# Values estimated by a neural network for possibly hypothetical materials (not calculations)

MgScY₂C in P4/mmm | ML-r2SCAN | root-mean-square Fermi velocity: 2.35 ×10⁵ m/s
Ag₄Rh₂Hf₅ in Pbam | ML-r2SCAN | root-mean-square Fermi velocity: 3.20 ×10⁵ m/s
Pd₆MgSb₂ in C2/m | ML-r2SCAN | root-mean-square Fermi velocity: 6.52 ×10⁵ m/s
ZnCuPtMg in F4̄3m | ML-r2SCAN | root-mean-square Fermi velocity: 11.0 ×10⁵ m/s
Ba3ZnBi in C2/m | ML-r2SCAN+rVV10 | root-mean-square Fermi velocity: 2.54 ×10⁵ m/s
Co₄MnY in Pmc2₁ | ML-r2SCAN | root-mean-square Fermi velocity: 2.76 ×10⁵ m/s
Sr3Al15Ag2Pt3Au in Imm2 | ML-r2SCAN | root-mean-square Fermi velocity: 7.05 ×10⁵ m/s
Hf₂AcP in Cmcm | ML-r2SCAN | root-mean-square Fermi velocity: 3.35 ×10⁵ m/s
Y₄GeSb₂N in P3̄m1 | ML-r2SCAN | root-mean-square Fermi velocity: 4.49 ×10⁵ m/s
GaPt₃Y₂Si₄ in P4̄m2 | ML-r2SCAN | root-mean-square Fermi velocity: 7.42 ×10⁵ m/s
SiNi3Sn6Te6 in P-62m | ML-r2SCAN+rVV10 | root-mean-square Fermi velocity: 4.07 ×10⁵ m/s
Ru₅Ni₆Ge in Cmmm | ML-r2SCAN | root-mean-square Fermi velocity: 2.71 ×10⁵ m/s
Sr₄Si₉AgPd in P6̄m2 | ML-r2SCAN | root-mean-square Fermi velocity: 5.70 ×10⁵ m/s
Zn₁₂FeHf₃ in P4/mmm | ML-r2SCAN | root-mean-square Fermi velocity: 4.28 ×10⁵ m/s
InPd₃As in C2/m | ML-r2SCAN | root-mean-square Fermi velocity: 5.87 ×10⁵ m/s
Th4GaTe2Se in P2/m | ML-r2SCAN | root-mean-square Fermi velocity: 4.42 ×10⁵ m/s
W₂Ru₆Pd₃In₃ in P6₃/m | ML-r2SCAN | root-mean-square Fermi velocity: 3.12 ×10⁵ m/s
SnAu₃Ga₄ in Immm | ML-r2SCAN | root-mean-square Fermi velocity: 9.8 ×10⁵ m/s
Au₂₀Sn₃In₈ in P312 | ML-r2SCAN | root-mean-square Fermi velocity: 7.83 ×10⁵ m/s
AuLa₂N in Cmcm | ML-r2SCAN | root-mean-square Fermi velocity: 4.17 ×10⁵ m/s
PdSr₅P in P2₁/m | ML-r2SCAN+rVV10 | root-mean-square Fermi velocity: 2.77 ×10⁵ m/s
Al₃RhCa₃Si₂ in P6̄2m | ML-r2SCAN | root-mean-square Fermi velocity: 3.68 ×10⁵ m/s
PtAgNiTl₈Mg in P1̄ | ML-r2SCAN | root-mean-square Fermi velocity: 6.57 ×10⁵ m/s
PtLa₄PSe₂ in P2/m | ML-r2SCAN+rVV10 | root-mean-square Fermi velocity: 2.79 ×10⁵ m/s
ZrSi2N3 in Immm | ML-r2SCAN | root-mean-square Fermi velocity: 6.49 ×10⁵ m/s
V₄RhTe₈ in P1̄ | ML-r2SCAN | root-mean-square Fermi velocity: 1.94 ×10⁵ m/s
Al₂IrFe₂ in I4/mmm | ML-r2SCAN | root-mean-square Fermi velocity: 5.14 ×10⁵ m/s
AuZn₉TaBa in Cmcm | ML-r2SCAN | root-mean-square Fermi velocity: 4.23 ×10⁵ m/s
Ca8Pt2Cu in Cm | ML-r2SCAN | root-mean-square Fermi velocity: 3.42 ×10⁵ m/s
LaBaGe₆ in P6̄m2 | ML-r2SCAN | root-mean-square Fermi velocity: 8.4 ×10⁵ m/s
Pt₂Mo₃SnCuZr in Pn3̄m | ML-r2SCAN | root-mean-square Fermi velocity: 3.20 ×10⁵ m/s
Ca₂BiO₄ in Fd3̄m | ML-r2SCAN | root-mean-square Fermi velocity: 2.11 ×10⁵ m/s